| formula | space group | system | functional | remark | result |
|---|---|---|---|---|---|
| ordered Hf<sub>0.875</sub>Zr<sub>0.125</sub>O<sub>2</sub> | P-1 | Nb-for-Hf substitution | ML-r2SCAN with HSE06 band edges | further charges may be stable | E(0/+1) - E<sub>VBM</sub> 3.6 eV |
| Sc<sub>2</sub>NbAlB<sub>8</sub> (scandium niobium aluminum boride) | P6/mmm | (10-12) slab | ML-r2SCAN+rVV10 | - | electron work function 4.2 eV |
| ThRhSb | F-43m | - | ML-r2SCAN | - | average linear thermal expansion coefficient at room temperature 10 ×10⁻⁶ K⁻¹ |
| Fe(110) on SiC(10−10) (4H structure) | - | - | ML-r2SCAN+rVV10 with HSE06 band edges | - | Schottky barrier Φ<sub>n</sub> 1.5 eV |